Surrogate-model predictions

At the ML-predicted HSE06 level, a Ti–Hf defect pair (Ti_Hf–Hf_i) in baddeleyite-type HfO2 shows a binding energy of the complex for (Ti_Hf–Hf_i)[0] from Ti_Hf[−] + Hf_i[+] (isolated defects minus complex) of 1.58 eV.
At the ML-estimated HSE06 level, an I–P defect pair (I_C–P_C) in 4H-SiC (remark: shallow levels aren't counted) shows a transition level ε(0/+) measured from the VBM of 2.49 eV.
At the ML-estimated HSE06 level, a Ge–Ta defect pair (Ge_Al–Ta_Al) in sapphire (Al2O3) shows a binding energy of the complex for neutral pair from neutral constituents (isolated defects minus complex) of 2.03 eV.